Estimates, from a fitted model

For each compound: ML-estimated highest Γ-point phonon frequency [cm^-1]; ML-estimated volume per atom [Å³]
Ba2Fe0.73Co0.27TeO6: 750 13.75
YDy4Ga3O12: 720 13.19
orthorhombic Ca2ZnO3 [Immm]: 590 12.69
Sr2Be2P3: 610 19.92
K9Li3W2O12: 840 16.66
Ba2FeTeO6: 730 13.52
La2Li0.9Cu0.1O4: 630 13.81
nickel metasilicate (NiSiO3): 1000 10.12
Cs2Fe2As6S13: 430 25.0
Fe4O9V2: 740 10.96
NaP2O5: 1300 12.58
HoZnAlO4: 750 11.61
YZn12H3O15: 1400 11.72
RbCrPdC2: 1400 19.43
Rb2HoFeSi4O12: 1100 14.81
KGaC2N2: 2100 19.54
cubic Al2Se2O7 [Fd-3m]: 940 12.24
Zn2CuMoO6: 880 12.27
Cs2TcI6: 200 41.8
Hf0.01Zr0.99SiO4: 1000 10.87
K2NaGaF6: 550 13.97
SrLaGaS4: 390 24.4
Sr2LaAlO5: 740 14.29
Cd2Si3Au: 370 19.14